Formula, Space group, Functional, Result
CoCu2GaO4, P-3m1, ML-DFT-HSE06, high-frequency dielectric constant 5.96
Fe2Nb4O13Sb2, Pm, ML-r²SCAN+U and HSE06, high-frequency dielectric constant 5.60
CaLu2S5SeSn, P1, ML-DFT-r2SCAN, r2SCAN-calculated ε_inf 6.24
Mg4Mo2Ni2O18PtTi2, R3, ML-DFT-HSE06, high-frequency dielectric constant 5.18
Br2O5Sb4, C222_1, ML-DFT-HSE06, high-frequency dielectric constant 4.83
CrO5Zr, C2/c, ML-DFT-r2SCAN, high-frequency dielectric constant 4.28
Be8Br3Na15O14, P-1, ML-DFT-r2SCAN, r2SCAN-calculated ε_inf 2.52
H3LaO6Se3, Fm-3m, ML-DFT-r2SCAN, high-frequency dielectric constant 3.42
CoO6Sr3Y, R-3c, ML-DFT-r2SCAN, high-frequency dielectric constant 4.40
C6H14N2, P2_1/c, ML-DFT-r2SCAN, high-frequency dielectric constant 2.45
CsSb4F13, I-4, ML-DFT-HSE06, high-frequency dielectric constant 2.52
AlAsO4, C222_1, ML-DFT-HSE06, high-frequency dielectric constant 2.33